Machine-learning estimates, not calculations

- Ta₅B₆(010) (Cmmm) on top of pentamolybdenum trisilicide (100) (I4/mcm): ML-predicted r2SCAN+rVV10 work of separation 4.9 J/m²
- Rh(001) on TiSi2(001) (C49 structure): ML-predicted r2SCAN+rVV10 (remark: this method has passed no lab check, and failed one on pairs that react) work of separation 5.2 J/m²
- Zr₂Ni(101) (I4/mcm) on top of copper(110) (Fm3̄m): ML-predicted r2SCAN+rVV10 work of separation 3.66 J/m²
- Cmcm TiSi2(001) on I4/mcm KInTe2(110): ML-predicted r2SCAN+rVV10 (remark: this method failed a lab check: work of separation) work of separation 0.89 J/m²
- gallium(001) (Cmce) on top of silicon(111) (Fd3̄m): ML-predicted r2SCAN+rVV10 (remark: this method failed a lab check: work of separation) work of separation 1.97 J/m²
- copper(111)/Sc-terminated aluminium diboride-structured scandium diboride (112̄1) interface: ML-predicted r2SCAN+rVV10 (remark: this method has passed no lab check, and failed one on pairs that react) work of separation 2.43 J/m²
- nickel ferrite (100) (Imma) [spinel (110)] on top of zinc selenide (110) (F4̄3m): ML-predicted r2SCAN+rVV10 work of separation 1.21 J/m²
- copper(110) (Fm3̄m) on top of KNdS₂(0001) (R3̄m): ML-predicted r2SCAN+rVV10 (remark: this method failed a lab check: work of separation) work of separation 0.42 J/m²
- aluminum(001)/Ti-terminated 211 MAX-structured Ti₂AlN(0001) interface: ML-predicted r2SCAN+rVV10 (remark: this method has passed no lab check, and failed one on pairs that react) work of separation 4.11 J/m²
- RbTbSe₂(101̄4) (R3̄m) on top of BaCu₂Se₂(001) (Pnma): ML-predicted r2SCAN+rVV10 work of separation 1.12 J/m²
- platinum(001)/calcite-structured magnesium carbonate (101̄4) interface: ML-predicted r2SCAN+rVV10 (remark: this method failed a lab check: a work of adhesion's change between two substrates) work of separation 0.61 J/m²
- zinc(101̄0) (P6₃/mmc) on top of lead metaantimonate (101̄1) (P3̄1m): ML-predicted r2SCAN+rVV10 (remark: this method failed a lab check: work of separation) work of separation 1.08 J/m²